CuAu(101) on TiO2-ended SrTiO3(001) (cubic perovskite structure) by ML-r2SCAN+rVV10 (remark: this method failed a lab check) -> work of separation 1.0 J/m²
YTc3O6 (P-1) by ML-DFT-HSE06 -> estimated band gap 1.5 eV
ScPd2Ga/c-BN (001) Schottky contact by ML-r2SCAN with HSE06 band edges (remark: this method failed a lab check) -> electron barrier 3.1 eV
K4TlGa3Mo8O32 (10-1) (Pc), from the bulk band edges by ML-DFT-HSE06 -> ionization energy 8.8 eV
LaCu2/Ge (110) Schottky contact by ML-r2SCAN with HSE06 band edges (remark: this method failed a lab check) -> electron barrier 0.6 eV
NbPtSb (P-62m) by ML-DFT-r2SCAN -> estimated band gap 0.0 eV
Y4Ti4BrO12F3 (P-1), V(O)^0, O-rich by ML-DFT-r2SCAN -> formation energy 5.8 eV
Ac2Be2O5 (C2/c), C(O) by ML-r2SCAN with HSE06 band edges (remark: further charges may be stable) -> transition level above valence band (0/-1) 2.9 eV
GdB2/CdZnTe2 (001) Schottky contact by ML-r2SCAN with HSE06 band edges (remark: this method failed a lab check; 4f levels left out) -> electron barrier 0.5 eV
LiFeGeSe4 (I-4) by ML-r2SCAN+rVV10 -> electron effective mass 5 electron masses
C8H9BrF3NO (P1) by ML-r2SCAN+rVV10 -> bulk modulus 12 GPa
MgTlIn2AuCl10 (P-1) by ML-r2SCAN+rVV10 -> electron effective mass 2.5 electron masses
amorphous Ge38Ga19In43 by ML-r2SCAN with HSE06's shift (remark: a learned potential made the glass; this method failed a lab check) -> estimated Tauc gap 0.4 eV
BaAl2O(BO3)2 (01-18) (R-3c), from the bulk band edges by ML-DFT-HSE06 -> ionization energy 7.9 eV
In0.4375Al0.5625As/GaP0.5Sb0.5 on InP(110) by ML-HSE06 with spin–orbit coupling (remark: this method failed a lab check) -> electron barrier from the first layer into the second 0.0 eV
BaSr2GaO4Cl (I4/mcm), V(Ba)^0, Ba-rich by ML-DFT-r2SCAN -> formation energy 9.1 eV
HoV2O4 (Fddd) by ML-r2SCAN+U -> shear modulus 72 GPa
Rb4PdSbCl12 (P4/mmm) by ML-r2SCAN+rVV10 -> plasma frequency 1.1 eV
ordered BaTe0.8Se0.2 (11-20) (R3m) by ML-r2SCAN+rVV10 -> surface energy 0.6 J/m²
ordered Zn0.5Cd0.5Ga4As4S (P-1) by ML-DFT-r2SCAN -> shear modulus 40 GPa
Na5WSbSe8 (P-4) by ML-r2SCAN, over all directions -> electron effective mass 1.4 electron masses
cubic Ir (100)/orthorhombic InPO4 (011) interface by ML-r2SCAN+rVV10 (remark: this method failed a lab check) -> work of separation 1.5 J/m²
non-crystalline Ge45Te45Se10 by ML-DFT-r2SCAN (remark: a learned potential made the glass) -> static dielectric constant 29
amorphous Y0.9La0.1O1.5 on monolayer WSe2 by ML-r2SCAN with hybrid band edges (remark: a learned potential made the glass; this method failed a lab check) -> electron barrier 2.7 eV